Surrogate-model predictions

Within estimated r2SCAN+rVV10, the fcc Co(100)/SrF2(111) interface (remark: this method failed a lab check: work of separation) is found to have a W_sep of 0.39 J m-2.
Within estimated r2SCAN+rVV10, the LaAsTe(100)/Ba2SnO4(001) interface is found to have a W_sep of 0.96 J m-2.
the MnPt(001)/AlInAs2(001) [zincblende (100)] interface was studied in estimated r2SCAN+rVV10 (remark: this method failed a lab check: work of separation), where its W_sep equals 2.01 J m-2.
the BaNbO3(110)/SrP(10-10) interface was studied in estimated r2SCAN+rVV10 (remark: this method failed a lab check: work of separation), where its W_sep equals 1.51 J m-2.